compound	symmetry	method	lowest plasma frequency [eV]
Mg3Ni2CoSn3	P-62m	ML-DFT-r2SCAN	3.18
hexagonal MnFeSi6W	P-6m2, no. 187	ML-DFT-r2SCAN	1.47
monoclinic Al14Zn2Cu10Pd13	P2/m, no. 10	ML-DFT-r2SCAN	5.35
hexagonal Cr2GeBa	P6_3/mmc, no. 194	ML-DFT-r2SCAN	0.92
SrIr3Si2	Imma	ML-DFT-r2SCAN	2.56
tetragonal V7Mn	I4/mmm, no. 139	ML-DFT-r2SCAN	4.62
triclinic Fe2AgGe8Au	P-1, no. 2	ML-DFT-r2SCAN	1.81
rhombohedral Ba8ZrC12F7	R-3, no. 148	ML-DFT-r2SCAN	0.41
tetragonal Au3Zn4Ga	P4/mmm, no. 123	ML-DFT-r2SCAN	6.84
monoclinic Y6Ag2CSb	P2_1/c, no. 14	ML-DFT-r2SCAN	1.29
tetragonal Ca18La9Mg9Zn2In4	P4/mmm, no. 123	ML-DFT-r2SCAN	1.31
hexagonal HfRu6P4	P-6m2, no. 187	ML-DFT-r2SCAN	2.14
rhombohedral Pt12IrSn6	R-3, no. 148	ML-DFT-r2SCAN	2.58
orthorhombic Nb4ZnAu2	Cmcm, no. 63	ML-DFT-r2SCAN	2.85
hexagonal YPdIn	P-62m, no. 189	ML-DFT-r2SCAN	3.11
TiMo6Se8	P-1	ML-r2SCAN+rVV10	0.50
trigonal RbPuHf12AgSeS17	P3, no. 143	ML-r2SCAN+rVV10	0.37
orthorhombic Sr3LuMn4O12	Pmmm, no. 47	ML-r2SCAN+U	2.50
rhombohedral CoAs2S4	R-3m, no. 166	ML-DFT-r2SCAN	0.80
tetragonal NdMn2Ti2	I4/mmm, no. 139	ML-DFT-r2SCAN	2.41
tetragonal La2Mn4Zn4GaGe3Pd4	P-4m2, no. 115	ML-DFT-r2SCAN	1.90
rhombohedral Cu3Si2	R-3m, no. 166	ML-DFT-r2SCAN	5.69
triclinic LaBe12Si	P1, no. 1	ML-DFT-r2SCAN	2.98
monoclinic Ca8Fe3W8	C2/m, no. 12	ML-DFT-r2SCAN	0.87
monoclinic Lu2Zr3Al3	Pm, no. 6	ML-DFT-r2SCAN	1.62
tetragonal MgCu2P2	I4/mmm, no. 139	ML-DFT-r2SCAN	3.96
orthorhombic SrBe3Zn2Ni2GePd4	Imm2, no. 44	ML-DFT-r2SCAN	3.36
hexagonal BaYZn2Ge2	P6_3/mmc, no. 194	ML-DFT-r2SCAN	1.66
monoclinic Ca6Ag2S	P2_1/c, no. 14	ML-DFT-r2SCAN	2.08
tetragonal NdTiGe	P4/nmm, no. 129	ML-DFT-r2SCAN	1.58
V3Mn2Sn2	R-3m	ML-DFT-r2SCAN	1.74
orthorhombic Pd4PtSb	Cmmm, no. 65	ML-DFT-r2SCAN	4.05